Predictions of a model fitted to DFT for known or invented materials (not simulated directly).

ML-DFT-r2SCAN run on Re5Zn2SiP2 [P4/mbm] finished: lowest plasmon = 23.2 eV
ML-DFT-r2SCAN run on Au5Ir6Bi [Cmmm] finished: unscreened plasma energy of free electrons = 4.17 eV
ML-r²SCAN+rVV10 and r²SCAN run on Na3BiSe3 [Cmc21] finished: elastic constant (C33) = 45 GPa
ML-DFT-r2SCAN run on Ta6NW [I4/mmm] finished: mean sound speed = 2.66 km/s
ML-DFT-r2SCAN run on YHf2NbC2B2 [R-3m] finished: volume = 13.1 Å³/atom
ML-DFT-r2SCAN run on Sc4MnFeSi2 [P-43m] finished: mean interband ε2 from 800 to 2500 nm = 27.8
ML-DFT-r2SCAN run on Co15WB16 [Pm] finished: volume = 7.89 Å³/atom
ML-DFT-r2SCAN run on Sr3Ga3TaSi2O14 (STGS) [P321], neutral O vacancy, under oxygen-rich conditions finished: unrelaxed formation energy = 5.6 eV